Surrogate-model predictions

compound; theory; ideal work of separation (W_sep) [J/m2]
cubic MgAg(110)/CaF2-type NiSi2(110) stack; ML-estimated r2SCAN+rVV10; 1.87